Surrogate-model predictions for known or invented materials:

ML-DFT (r2SCAN) run on orthorhombic palladium iridium selenide (Pd2IrSe2) (Ibam, No. 72) finished: formation energy = -0.20 eV per atom
ML-DD-RSH-CAM run on SiS2 (I-42d), Hf on Si's site (remark: further charges may be stable) finished: E(0/−1) - E_VBM = 4.07 eV
ML-r2SCAN+rVV10 run on trigonal ordered Na0.25Li0.75PbCl3 (P32, No. 145) finished: compression modulus = 28.3 GPa
ML-r2SCAN+rVV10 run on amorphous Si60N40 oxide (remark: a learned potential made the glass) finished: tensile modulus = 60 GPa
ML-DFT (r2SCAN) run on cubic Pt2CoV2Al4Sc (F-43m, No. 216) finished: intraband plasma frequency = 1.53 eV
ML-DFT (r2SCAN) run on monoclinic Mg15Te4Se11 (P21, No. 4), (10-1) slab finished: valence band maximum below the vacuum level = 6.16 eV
ML-r2SCAN with HSE06's shift run on B0.61Lu0.39O0.644N0.571 glass (remark: a learned potential made the glass; this method failed a lab check) finished: predicted Tauc band gap = 4.25 eV
an ML model of a dielectric-dependent hybrid + spin-orbit coupling run on KTa0.75Nb0.25O3/PbTiO3 heterostructure, coherently strained to (001)-oriented PrScO3 (remark: this method failed a lab check) finished: band offset VBM(first layer) − VBM(second layer) = -1.03 eV
ML-DFT (r2SCAN) run on amorphous Cr82P11Mo4Al3 (remark: a learned potential made the glass) finished: ΔE_form = 0.24 eV per atom
ML-r2SCAN+rVV10 run on rhombohedral intermetallic TiBi3 (R-3m, No. 166), (11-20) slab finished: WF = 4.15 eV
ML-r2SCAN and r2SCAN+rVV10 run on VSb3O7 (P-1) finished: ε(0) = 19.4
ML-r2SCAN with HSE06 band edges run on orthorhombic P2O5 (Fdd2, No. 43), N atom occupying an O lattice site (NO) (remark: further charges may be stable) finished: E(0/−1) - E_VBM = 2.55 eV
ML-r2SCAN+rVV10 run on TiGa3(101) deposited on BaCu2S2(001) (remark: this method failed a lab check) finished: work of separation = 2.24 J/m^2
ML-r2SCAN+rVV10 run on CuAu(101) in contact with ReB2(11−20) (rhenium diboride structure) (remark: this method failed a lab check) finished: work of separation = 3.49 J/m^2
ML-r2SCAN+rVV10 run on 75.4Bi2O3·24.6TeO2 glass (remark: a learned potential made the glass) finished: tensile modulus = 39.9 GPa
ML-DFT (r2SCAN) run on La4O4SeS2 (Amm2) finished: average LTC at room temperature excluding isotope scattering, from r2SCAN Boltzmann transport calculations = 6.1 W/m-K
ML-hybrid DFT (HSE06) run on Cu3NbS4 (P-43m), N on S's site (remark: further charges may be stable) finished: E(0/−1) - E_VBM = 0.80 eV
ML-r2SCAN with HSE06 band edges run on orthorhombic Ta2ZnO6, W atom occupying a Ta lattice site (WTa), in the growth that favours it most (remark: further charges may be stable) finished: formation energy for EF in the middle of the band gap = -0.65 eV
ML-DFT (r2SCAN) run on Ca4Pd12Cu (Im-3m) finished: formation energy = -0.51 eV per atom
ML-hybrid DFT (HSE06) run on Si0.69Mg0.2Ti0.11O1.075N0.483 glass (remark: a learned potential made the glass) finished: predicted band gap Eg including band-tail states = 3.29 eV
ML-r2SCAN+rVV10 run on monoclinic Al2O3(100) deposited on La2Hf2O7(110) (remark: this method failed a lab check) finished: work of separation = 0.86 J/m^2
ML-hybrid DFT (HSE06) run on monoclinic ZnGeF4 (P21, No. 4) finished: formation energy = -2.29 eV per atom
ML-HSE06 + spin-orbit coupling run on In0.25Al0.75As0.625P0.375/InAlAs (In fraction 0.1875) heterostructure, coherently strained to (001)-oriented InP (remark: this method failed a lab check) finished: band offset CBM(second layer) − CBM(first layer) = 0.13 eV
ML-DFT (r2SCAN) run on Hf3Co2Si4 (C2/m) finished: intraband plasma frequency = 2.51 eV